Estimates, from a fitted model

# ML-estimated total thermal conductivity [W m⁻¹ K⁻¹]; ML-estimated Debye temperature θ_D [kelvins]; ML-estimated enthalpy of formation from the elements [eV/at.]; ML-estimated volume per atom [Å³]
CrNaSiSe<sub>4</sub>: 1.11 217 -0.81 24
SiAg<sub>2</sub>S<sub>3</sub>: 0.274 221 -0.49 21
CdSbS<sub>3</sub>: 0.86 210 -0.43 24
Zr0.9SiIr0.1Pd: 4.68 388 -1.02 16.0
TiTe<sub>3</sub>: 6.7 186 -0.64 26
NbEu<sub>3</sub>O<sub>7</sub>: 1.49 395 -3.36 13.7
Ag<sub>1.99</sub>Te<sub>0.75</sub>S<sub>0.25</sub>: 0.231 146 -0.11 22
NdLaO<sub>3</sub>: 2.18 381 -3.74 16.0